At the ML-r²SCAN level, IrRh₉Fe₂ (space group P4/mmm) shows a free-carrier plasma frequency of 4.43 eV.

According to ML-r2SCAN+rVV10, Cu₃AuTe₄ (space group I4/mmm) has a free-carrier plasma frequency of 5.45 eV.

At the ML-r²SCAN level, Fe₂Zr₂Si₂B (space group C2/m) shows a free-carrier plasma frequency of 2.36 eV.

According to ML-r²SCAN, W₄Mo₁₂Fe₃Ta₃ (space group P1̄) has a free-carrier plasma frequency of 3.57 eV.

According to ML-r²SCAN, Sc₁₅Nb₂Sb₄Pd₃Au₆ (space group P4/mmm) has a free-carrier plasma frequency of 3.02 eV.

According to ML-r2SCAN+rVV10, Ag₂F₃ (space group C2/m) has a free-carrier plasma frequency of 1.47 eV.

At the ML-r²SCAN level, Al₄AuCa (space group Cmcm) shows a free-carrier plasma frequency of 4.71 eV.

At the ML-r²SCAN level, Pt₃Ni₂La (space group P6/mmm) shows a free-carrier plasma frequency of 4.26 eV.

At the ML-r²SCAN level, Sr4VAs8Ir4Rh3 (space group I-4m2) shows a free-carrier plasma frequency of 2.70 eV.

At the ML-r²SCAN level, Al₃Mn₃Ti₅Zr₃Hf₂ (space group Cccm) shows a free-carrier plasma frequency of 1.89 eV.

According to ML-r²SCAN, BaZnTi₂ (space group P4/mmm) has a free-carrier plasma frequency of 2.70 eV.

At the ML-r²SCAN level, ZnAg₄Sc₅ (space group P4/mmm) shows a free-carrier plasma frequency of 4.58 eV.